ML estimates for possibly hypothetical materials (not first-principles results):

Cu6CoSnS8 [F-43m] by ML-r2SCAN -> resistivity at 300 K 56 μΩ cm
La4AuGaN [Cmcm] by ML-r2SCAN -> resistivity at 300 K 177 μΩ cm
LiY9Ag2Se14 [F-43m] by ML-r2SCAN -> resistivity at 300 K 88 μΩ cm
Nb2S [C2/m] by ML-r2SCAN -> resistivity at 300 K 106 μΩ cm
ScTi4N [C2/c] by ML-PBEsol -> resistivity at 300 K 92 μΩ cm
Zr3AlN [Cmcm] by ML-r2SCAN -> resistivity at 300 K 32 μΩ cm
Zr2InB2 [P-6m2] by ML-r2SCAN -> resistivity at 300 K 17 μΩ cm
CaTi10GeAs9Pd2 [P-3] by ML-r2SCAN -> resistivity at 300 K 111 μΩ cm
Mn3CoIr12 [P4/mmm] by ML-r2SCAN -> resistivity at 300 K 22 μΩ cm
ZrNb13N [P4/nmm] by ML-r2SCAN -> resistivity at 300 K 38 μΩ cm
Ti3VN4 [Pm-3m] by ML-r2SCAN -> resistivity at 300 K 34 μΩ cm
Er7Au2Te2 [C2/m] by ML-r2SCAN -> resistivity at 300 K 111 μΩ cm
Lu4Al3Ni3Pd2 [P6/mmm] by ML-r2SCAN -> resistivity at 300 K 28 μΩ cm
BaC7 [Cm] by ML-PBEsol -> resistivity at 300 K 13 μΩ cm
ZrTcAl [P4/nmm] by ML-r2SCAN -> resistivity at 300 K 29 μΩ cm
Dy3ZrNb5Cu3Sn5 [F222] by ML-r2SCAN -> resistivity at 300 K 92 μΩ cm